These calculated values have been blurred a little, so none is exact

Crystal; Symmetry; System; Method; Remark; Result
wurtzite gallium nitride; P6_3mc; Ga_i–C_N center; approximate HSE06; -; complex binding energy (positive means attraction) for (C_N-Ga_i)[0] from C_N[-] + Ga_i[+] 1.56 eV
diamond cubic silicon; Fd-3m; F_i–S_Si center; approximate HSE06; -; complex binding energy (positive means attraction) for EF at the CBM 1.91 eV
rutile titanium dioxide; -; Mg_Ti–F_O center; approximate HSE06; "sensitive to the host's soft mode; the host may rearrange around F_O–Mg_Ti(+1)"; complex binding energy (positive means attraction) for Fermi level at the host's own trapped hole's level 0.43 eV
zinc-blende SiGe; -; Ga_Si–C_Si center, ordered alloy; approximate HSE06; "C_Si–Ga_Si(-1) can rearrange into a lower defect; C_Si(0) can rearrange into a lower defect"; complex binding energy (positive means attraction) for neutral pair from neutral constituents -0.39 eV
monoclinic InGaZnO4 (IGZO); P2/m; V_Zn–W_In center, ordered alloy; approximate HSE06; the host may rearrange around v_Zn(0); complex binding energy (positive means attraction) for neutral pair from neutral constituents 5.38 eV
4H-silicon carbide; P6_3mc; C_i–S_C center; approximate HSE06; S_C–C_i(+2) is lower with its parts further apart; complex binding energy (positive means attraction) for (S_C-C_i)[2+] from S_C[2+] + C_i[0] -0.3 eV
monoclinic zirconia; -; Sr_Zr–Sr_Zr center; approximate HSE06; "the host may rearrange around Sr_Zr–Sr_Zr(0); the host may rearrange around Sr_Zr(0)"; complex binding energy (positive means attraction) for neutral pair from neutral constituents 1.38 eV
rutile tin dioxide; -; V_O–Ta_Sn center; approximate HSE06; -; complex binding energy (positive means attraction) for (Ta_Sn-V_O)[+] from Ta_Sn[+] + V_O[0] -0.19 eV
cubic yttrium oxide; Ia-3; O_i–F_O center; approximate HSE06; the host may rearrange around F_O–O_i(0); complex binding energy (positive means attraction) for neutral pair from neutral constituents 2.94 eV
m-hafnium oxide; -; Sn_Hf–Al_Hf center; approximate HSE06; -; complex binding energy (positive means attraction) for (Al_Hf-Sn_Hf)[-] from Al_Hf[-] + Sn_Hf[0] 0.01 eV
α-quartz SiO2; P3221; Ge on Si's site next to Mg on Si's site; approximate HSE06; "the host may rearrange around Ge_Si–Mg_Si(+1); the host may rearrange around Mg_Si(+1); a lower state of Mg_Si(+1) may be missing"; complex binding energy (positive means attraction) for (Ge_Si-Mg_Si)[+] from Ge_Si[0] + Mg_Si[+] 0.2 eV
β-gallium oxide; C2/m; S_O–Be_Ga center; approximate HSE06; -; complex binding energy (positive means attraction) for (Be_Ga-S_O)[+] from Be_Ga[-] + S_O[2+] 0.93 eV
alpha-alumina; -; H_i–H_i center; approximate HSE06; a lower state of H_i–H_i(+3) may be missing; complex binding energy (positive means attraction) for (H_i-H_i)[3+] from H_i[+] + H_i[+] + h⁺ 0.74 eV
bixbyite indium oxide; Ia-3; W_In–Ga_In center; approximate HSE06; -; complex binding energy (positive means attraction) for neutral pair from neutral constituents -0.31 eV
wurtzite aluminum nitride; -; Hf_Al–Ca_Al center; approximate HSE06; -; complex binding energy (positive means attraction) for (Ca_Al-Hf_Al)[+] from Ca_Al[0] + Hf_Al[+] 0.44 eV
beta-silicon nitride; P6_3/m; Si_N–P_Si center; approximate HSE06; "some electrons of P_Si–Si_N(-3) may be the host's own; P_Si–Si_N can rearrange into a lower defect"; complex binding energy (positive means attraction) for (P_Si-Si_N)[3-] from P_Si[2-] + Si_N[-] 3.28 eV
zinc-blende cadmium telluride; F-43m; Ga_Cd–Ag_Cd center; approximate HSE06; -; complex binding energy (positive means attraction) for EF at the CBM 0.08 eV
tetragonal germanium dioxide; -; Ga_Ge–Al_Ge center; approximate HSE06; -; complex binding energy (positive means attraction) for (Al_Ge-Ga_Ge)[2-] from Al_Ge[-] + Ga_Ge[-] 0.1 eV
zircon-type hafnium silicate; -; F_O–F_O center; approximate HSE06; "F_O–F_O(0) has rearranged away from the named sites; the host may rearrange around F_O–F_O(0)"; complex binding energy (positive means attraction) for neutral pair from neutral constituents 2.67 eV
CuAu-I ordered InGaAs2; P-4m2; Te_As–S_As center, ordered alloy; approximate HSE06; -; complex binding energy (positive means attraction) for EF at midgap -0.04 eV
zinc-blende gallium antimonide; F-43m; Te_Sb–Si_Sb center; approximate HSE06; -; complex binding energy (positive means attraction) for (Si_Sb-Te_Sb)[0] from Si_Sb[-] + Te_Sb[+] -0.01 eV
hexagonal lanthanum oxide; P-3m1; Y_La–N_O center; approximate HSE06; -; complex binding energy (positive means attraction) for EF at midgap -0.09 eV
cubic ZnTe (zinc telluride); F-43m; H_i–Al_Zn center; approximate HSE06; -; complex binding energy (positive means attraction) for neutral pair from neutral constituents 2.06 eV
zinc-blende gallium arsenide; -; Cu_Ga–C_As center; approximate HSE06; C_As–Cu_Ga(0) may not be converged; complex binding energy (positive means attraction) for (C_As-Cu_Ga)[0] from C_As[-] + Cu_Ga[0] + h⁺ 0.01 eV
monoclinic HfZrO4 (HZO); Pc; Y_Zr–W_Hf center, ordered alloy; approximate HSE06; -; complex binding energy (positive means attraction) for (W_Hf-Y_Zr)[0] from W_Hf[+] + Y_Zr[-] 0.6 eV
sinoite (disilicon dinitride oxide); -; P_Si–P_Si center; approximate HSE06; "some electrons of P_Si–P_Si(-4) may be the host's own; P_Si–P_Si(-4) may not be converged; some electrons of P_Si(-3) may be the host's own"; complex binding energy (positive means attraction) for (P_Si-P_Si)[4-] from P_Si[3-] + P_Si[-] -0.16 eV
B4 zinc oxide; -; H_i–Ga_Zn center; approximate HSE06; -; complex binding energy (positive means attraction) for neutral pair from neutral constituents -0.8 eV